Crystal, Method, Unrelaxed W_sep [J m⁻²]
IrTe₂/monolayer PdSe₂ junction, ML-r2SCAN+rVV10, 0.33
Hf(0001)/monolayer MoSSe (Se side down) junction, ML-r2SCAN+rVV10, 2.12
Ga(010)/monolayer PdS₂ junction, ML-r2SCAN+rVV10, 1.29
Sc(0001)/monolayer phosphorene junction, ML-r2SCAN+rVV10, 4.81
Tl(0001)/monolayer ZrSe₂ junction, ML-r2SCAN+rVV10, 0.62
monolayer WSSe (S side down) on graphite, ML-r2SCAN+rVV10, 0.33
In(101)/monolayer PtTe₂ junction, ML-r2SCAN+rVV10, 0.57
W(111)/monolayer arsenene junction, ML-r2SCAN+rVV10, 4.85